ML estimates for known or invented materials (not first-principles results).

Crystal & Space group & Theory & States at Fermi level [per eV per atom] \\
\hline
monoclinic Pt5Ga & No. 12 & ML-r2SCAN & 0.88 \\
TiNiGe3Pd & P-1 & ML-PBEsol & 0.504 \\
monoclinic In2Ga2Si & No. 12 & ML-r2SCAN & 0.328 \\
Hf3Cu & P4/mmm & ML-r2SCAN & 0.67 \\
hexagonal Hf15Al3Zn4Ge2N6 & No. 194 & ML-r2SCAN & 0.348 \\
SrAs3 & Pmmm & ML-r2SCAN & 0.105 \\
cubic TaRuPtGa & No. 216 & ML-r2SCAN & 0.314 \\
RuRhMgSn & F-43m & ML-r2SCAN & 0.298 \\